Estimated by a model fitted to DFT

When hexagonal Tm(10-10) on top of cubic PrHg(110) is calculated with ML-r2SCAN+rVV10, the work of separation is 1.98 J/m².
When Nb(110) on ZnGa2O4(001) (spinel structure) is calculated with ML-r2SCAN+rVV10 (remark: this method failed a lab check: a work of adhesion's change between two substrates), the work of separation is 1.88 J/m².
When tetragonal ZnAl2Te4(100) on top of tetragonal CuAlTe2(001) is calculated with ML-r2SCAN+rVV10, the work of separation is 1.43 J/m².
When Fm-3m PbSe(111) on P-3m1 BaMg2As2(0001) is calculated with ML-r2SCAN+rVV10, the work of separation is 0.86 J/m².
When cubic Rh(100) on top of tetragonal BiOI(001) is calculated with ML-r2SCAN+rVV10 (remark: this method failed a lab check: work of separation), the work of separation is 0.96 J/m².
When orthorhombic Rb2Se3(010) on top of tetragonal AgLaOS(001) is calculated with ML-r2SCAN+rVV10, the work of separation is 0.97 J/m².
We ran ML-r2SCAN+rVV10 on hexagonal La(0001) on top of hexagonal Er(10-11) and found that its work of separation is 2 J/m².
We ran ML-r2SCAN+rVV10 on monoclinic TaSe3(001) on top of cubic Ag2O(100) (remark: this method failed a lab check: work of separation) and found that its work of separation is 0.93 J/m².
When P-6m2 ZrTe(10-10) on Pbam Ru5Si3(110) is calculated with ML-r2SCAN+rVV10, the work of separation is 1.96 J/m².
We ran ML-r2SCAN+rVV10 on cubic K3AuO(110) on top of tetragonal CuAlTe2(110) and found that its work of separation is 0.76 J/m².
When P63/mmc Re(0001) on Fm-3m Cu(100) is calculated with ML-r2SCAN+rVV10, the work of separation is 3.93 J/m².
We ran ML-r2SCAN+rVV10 on R-3m Bi3Se4(0001) on I4/mmm MoSi2(001) and found that its work of separation is 0.97 J/m².